# Neural-network predictions for known or invented materials

V2Zn2O7 (#15), Mn replacing Zn (Mn_Zn)
functional: ML-r²SCAN, against HSE06's band edges
depth of the deepest CTL from the closest band edge: 1.63 eV

MgZn3Se4 (P-43m), Na on Mg's site
functional: ML-r²SCAN, against HSE06's band edges
depth of the deepest CTL from the closest band edge: 0.53 eV